ML estimates for known or invented materials

ML-DFT (r2SCAN) gives amorphous Co64B22Fe14 (remark: a learned potential made the glass) a density (d) of 8.14 g cm⁻³. ML-DFT (r2SCAN) gives Pd0.74Na0.13B0.08Ta0.05 metallic glass (remark: a learned potential made the glass) a density (d) of 8.72 g cm⁻³. ML-r²SCAN+rVV10 predicts that amorphous silicon titanium aluminum oxynitride (Si0.48Ti0.33Al0.19O1.582N0.216) (remark: a learned potential made the glass) has a density (d) of 2.95 g cm⁻³. ML-r²SCAN+rVV10 predicts that amorphous Si57Ti43 oxynitride with 50% N (remark: a learned potential made the glass) has a density (d) of 3.32 g cm⁻³. ML-r²SCAN+rVV10 predicts that amorphous Al37Sc34Ti29 oxide (remark: a learned potential made the glass) has a density (d) of 3.62 g cm⁻³. ML-r²SCAN+rVV10 gives a-Zn0.47Sn0.31Ba0.22O1.31 (remark: a learned potential made the glass) a density (d) of 5.88 g cm⁻³. ML-r²SCAN+rVV10 predicts that amorphous silicon boron zirconium oxynitride (Si0.64B0.31Zr0.05O1.296N0.366) (remark: a learned potential made the glass) has a density (d) of 2.41 g cm⁻³. ML-r²SCAN+rVV10 predicts that amorphous C62Ba32Sr6 oxide (remark: a learned potential made the glass) has a density (d) of 4.24 g cm⁻³. ML-r²SCAN+rVV10 predicts that a-Se0.5Sb0.41Sn0.09 (remark: a learned potential made the glass) has a density (d) of 5.48 g cm⁻³. ML-r²SCAN+rVV10 predicts that amorphous La62Al38 oxide (remark: a learned potential made the glass) has a density (d) of 5.32 g cm⁻³. ML-DFT (r2SCAN) predicts that amorphous Mo61Si31Y8 (remark: a learned potential made the glass) has a density (d) of 7.64 g cm⁻³. ML-r²SCAN+rVV10 predicts that a-Fe0.34Te0.31Ga0.26Sc0.09 (remark: a learned potential made the glass) has a density (d) of 6.07 g cm⁻³.